Q: What does ML-r2SCAN+rVV10 give for the (041) facet of Ba6Mn5O16 (Cmce, no. 64)?
A: The ionization energy is 4.14 eV.

Task: estimate the ML-r2SCAN+rVV10 result for the (11-20) facet of NaTaS2 (R3m, no. 160).
Answer: ionization energy 3.53 eV

Task: estimate the ML-DFT-r2SCAN result for the (001) surface of Ca3ZnSi2O8 (C2/c).
Answer: ionization energy 6.08 eV

Task: estimate the ML-DFT-r2SCAN result for the (10-14) surface of Cu2ZrTa2O9 (R-3c).
Answer: ionization energy 6.33 eV

Task: estimate the ML-DFT-r2SCAN result for the (101) facet of nickel(II) selenite (NiSeO3) (Pnma, no. 62).
Answer: ionization energy 6.21 eV

Q: What does ML-DFT-r2SCAN give for the (10-1) facet of K4Te3O9 (C2, no. 5)?
A: The ionization energy is 5.19 eV.

Task: estimate the ML-DFT-PBEsol result for the (10-14) facet of Na4YPu3S8 (R-3m, no. 166).
Answer: ionization energy 3.87 eV

Task: estimate the ML-r2SCAN+U result for the (001) facet of gallium iron oxide (FeGaO3) (Cm, no. 8).
Answer: ionization energy 6.85 eV

Q: What does ML-DFT-r2SCAN give for the (001) facet of niobium(IV) oxide (NbO2) (I41/a, no. 88)?
A: The ionization energy is 4.41 eV.

Q: What does ML-r2SCAN+rVV10 give for the (111) facet of cesium hexachlorotellurate(IV) (Cs2TeCl6) (Fm-3m, no. 225)?
A: The ionization energy is 6.20 eV.

Q: What does ML-DFT-r2SCAN give for the (10-11) facet of Cu2Mg7S8 (P-3m1, no. 164)?
A: The ionization energy is 4.45 eV.

Task: estimate the ML-DFT-r2SCAN result for the (010) facet of Zn2Be2TeSe3 (Pc, no. 7).
Answer: ionization energy 5.91 eV